Estimated by a model fitted to DFT

## Cmce Ga(001) on Pnma ZrPtGe(001)
ML-r2SCAN+rVV10 results
work per unit area to separate the interface into two free surfaces: 2.58 J/m2

## In(101) deposited on baddeleyite-structured HfO2(111)
ML-r2SCAN+rVV10 results
remark: this method failed a lab check: a work of adhesion's change between two substrates
reversible work per unit area to separate the interface into two free surfaces: 0.55 J/m2

## P63/mmc Ti2GaC(0001) on I4/mmm TaNi2(001)
ML-r2SCAN+rVV10 results
work per unit area to separate the interface into two free surfaces: 4.95 J/m2

## TbZn(110) on a ZnGeAs2(110) substrate
ML-r2SCAN+rVV10 results
remark: this method failed a lab check: work of separation
work per unit area to separate the interface into two free surfaces: 1.92 J/m2

## TaAs2(20-1) on an Ag(111) substrate
ML-r2SCAN+rVV10 results
work per unit area to separate the interface into two free surfaces: 1.81 J/m2

## NbAs(001) on a Ta(110) substrate
ML-r2SCAN+rVV10 results
work per unit area to separate the interface into two free surfaces: 4.97 J/m2

## Ti2O(0001) on a Li(110) substrate
ML-r2SCAN+rVV10 results
work per unit area to separate the interface into two free surfaces: 2.87 J/m2

## V3B4(001) on a Sr3SiO5(101) substrate
ML-r2SCAN+rVV10 results
remark: this method failed a lab check: work of separation
work per unit area to separate the interface into two free surfaces: 1.67 J/m2